# Properties predicted by machine learning for materials that may not exist

ML-DFT-r2SCAN run on Hg3S2Te (C2, monoclinic) finished: electronic permittivity by r2SCAN = 9
ML-DFT-r2SCAN run on KLi3Sb4Te2S6 (R3c) finished: electronic permittivity by r2SCAN = 9
ML-r2SCAN+rVV10 run on RuAl(111) [Pm-3m]/W(100) [Im-3m], coincidence cell 3 (remark: this method failed a lab check) finished: work of separation = 6.5 J/m²
ML-r2SCAN+rVV10 run on Fm-3m Xe(110) on I41/a ZrGeO4(112) (remark: this method failed a lab check) finished: work of separation = 0.2 J/m²
ML-HSE06 on a learned potential's paths run on O9Pd2V3 (P21/c, monoclinic), migration of the Pd vacancy, ion charge: 2, path: the easiest finished: migration barrier = 1.5 eV
ML-r2SCAN+rVV10 run on RbTlY2Br8 (R-3) finished: hole mass = 4 m_e
ML-r2SCAN+U+rVV10 run on CrCsO8S2 (C2/m, monoclinic) finished: bulk modulus = 39 GPa
ML-r2SCAN with HSE06 band edges run on B14Se5 (Cmcm), Se on B's site, in the growth that favours it most (remark: further charges may be stable) finished: formation energy with Fermi level in mid gap = 3.6 eV
ML-DFT-r2SCAN run on IrMo4Ta5 (P4/mmm, tetragonal) finished: predicted band gap = 0.0 eV
ML-DFT-r2SCAN run on MnNbRuSi (F-43m, cubic) finished: shear modulus = 126 GPa
ML-r2SCAN+rVV10 run on CdO(100) [Fm-3m]/NbBO4(110) [I41/amd] (remark: this method failed a lab check) finished: work of separation = 0.9 J/m²
ML-DFT-r2SCAN run on O7S3Si2Tm4 (I41/amd, tetragonal), Si and Tm on each other's sites, charge: 0 finished: energy to exchange two nearby atoms = 4.7 eV
ML-DFT-r2SCAN run on MnFe3Ge4Pt24 (P4/mmm) finished: plasma frequency = 2.7 eV
an ML model of a learned potential run on amorphous Si24.3Mg17.6O41.8N16.3 finished: density = 2.7 g/cm³
ML-DFT-r2SCAN run on NiV3Zn (I4mm, tetragonal) finished: bulk modulus = 159 GPa
ML-DFT-r2SCAN run on Al4Li3N3O9 (P-1, triclinic) finished: predicted band gap = 3.1 eV